c-BN(100)/CeO₂(111) interface by ML-r2SCAN+rVV10 with HSE06 band edges → hole barrier from BN into CeO₂ 1.51 eV
LaPtAl6 (P4/mmm) by ML-r2SCAN → bulk modulus B0 96 GPa